{"formula": "monoclinic Pd5TiHf2", "sg": "C2/m, monoclinic", "xc": "ML-r2SCAN meta-GGA", "imaginary dielectric function ε_2 (interband only) at 3 eV": 16.2}
{"formula": "Ba4SrSn5O15", "sg": "R-3m", "xc": "ML-r2SCAN meta-GGA", "E-modulus [GPa]": 250}
{"formula": "hexagonal PdSr", "sg": "P6_3/mmc, hexagonal", "xc": "ML-r2SCAN meta-GGA", "Poisson's ratio": 0.313}
{"formula": "CsHg2AlTe4", "sg": "P3121", "xc": "ML-r2SCAN meta-GGA", "C11 [GPa]": 34}
{"formula": "tetragonal Ni4YGe2", "sg": "P4_2/mnm, tetragonal", "case": "neutral Y vacancy defect (Vac_{Y}), μ_Y at the Y-rich limit", "xc": "ML-r2SCAN meta-GGA", "formation energy without structural relaxation [eV]": 4.26}
{"formula": "tetragonal CuYSb2", "sg": "P4/nmm, tetragonal", "xc": "ML-r2SCAN meta-GGA", "figure of merit ρλ along the optimal transport axis [×10⁻¹⁶ Ω m²]": 14.8}
{"formula": "tetragonal Sn3PtY2Ge4", "sg": "P-4m2, tetragonal", "xc": "ML-r2SCAN meta-GGA", "average interband dielectric loss factor ε″ over the 800–2500 nm band": 51.1}
{"formula": "ScNb4B6P2", "sg": "P-6m2", "xc": "ML-r2SCAN meta-GGA", "imaginary dielectric function ε_2 (interband only) at 2 eV": 21.3}
{"formula": "rhombohedral SnCdO3", "sg": "R-3, rhombohedral", "xc": "ML-r2SCAN meta-GGA", "m*_pol (electron) [m_0]": 0.237}
{"formula": "hexagonal Nb2InRh3", "sg": "P6_3/mmc, hexagonal", "xc": "ML-r2SCAN meta-GGA", "C11 [GPa]": 320}
{"formula": "TlAgCoCl4", "sg": "I-4", "xc": "ML-r2SCAN+U+rVV10", "DOS effective mass m_d* of the conduction band [m_0]": 16.4}
{"formula": "orthorhombic Sc2GeTe", "sg": "Pmmn, orthorhombic", "xc": "ML-HSE06 hybrid DFT", "predicted E_gap with SO coupling [eV]": 0.00}
{"formula": "orthorhombic Ga4FeZr", "sg": "Cmcm, orthorhombic", "xc": "ML-r2SCAN meta-GGA", "C12 [GPa]": 58}
{"formula": "P42/mnm SnO2(100) on P-1 In4Sn3O12(100), fit 2", "xc": "ML-r2SCAN+rVV10", "minimum interfacial distance [Å]": 2.01}
{"formula": "monoclinic Sn2Cr5Mn3Sb3O26", "sg": "Pm, monoclinic", "xc": "ML-r2SCAN+U", "Curie–Weiss temperature [K]": 61}
{"formula": "monoclinic Co4SiNi4Ge2", "sg": "Pc, monoclinic", "xc": "ML-r2SCAN meta-GGA", "R(450 nm) [%]": 49.1}
{"formula": "orthorhombic AuPd5Ge4", "sg": "Immm, orthorhombic", "xc": "ML-r2SCAN meta-GGA", "luminous transmittance of a 10 nm thick film [%]": 24.4}
{"formula": "monoclinic Ti3PdO8", "sg": "P2, monoclinic", "xc": "ML-DD-r2SCANH with spin-orbit coupling", "difference between the lowest direct and fundamental band gaps (E_dir − E_g) in DD-r2SCANH [eV]": 0.050}
{"formula": "tetragonal AgMgSc", "sg": "I4mm, tetragonal", "xc": "ML-r2SCAN meta-GGA", "reflectance at the dip minimum [%]": 45.6}
{"formula": "monoclinic RbFrSiSeS2", "sg": "C2/m, monoclinic", "xc": "ML-r2SCAN+rVV10 shifted to the HSE06 gap", "birefringence at a wavelength of 589 nm": 0.148}
{"formula": "tetragonal AgLa2MoN", "sg": "P4/mmm, tetragonal", "xc": "ML-r2SCAN meta-GGA", "figure of merit ρ_0λ [×10⁻¹⁶ Ω m²]": 16.0}
{"formula": "monoclinic Ni2In12Zn4Mg10Er5", "sg": "C2/m, monoclinic", "xc": "ML-r2SCAN meta-GGA", "resistivity–mean free path product along the worst axis [×10⁻¹⁶ Ω m²]": 41.0}
{"formula": "NaScPo2", "sg": "R-3m", "xc": "ML-r2SCAN+rVV10", "Poisson's ratio": 0.239}
{"formula": "amorphous Si54B32H9C5 at 2.113 g/cm³", "xc": "ML-r2SCAN+rVV10", "remark": "a learned potential made the glass", "mean nearest-neighbour bond distance [Å]": 2.103}